Learned estimates of DFT results for real and hypothetical materials (not first-principles results)

Calculations on Mg$_2$HfSnN$_4$ in I-4, No. 82 with ML-r²SCAN+rVV10 shifted to the HSE06 gap yield a photovoltaic efficiency limit of a 0.5 μm film from direct optical transitions of 1 %.
Calculations on Rh$_4$CuW$_5$ in P4/mmm, No. 123 with ML-r²SCAN yield a reflectivity (633 nm) of 63 %.
With ML-r²SCAN, we obtain for NaVP2S6 in Fdd2 a largest energy harvesting figure of merit e$_{31}$,f²/ε of 0.7 GPa.
With ML-r²SCAN, we obtain for Ag$_2$PbBiF$_8$ in P-1, No. 2 an imaginary relative permittivity (2nk) at 633 nm of 0.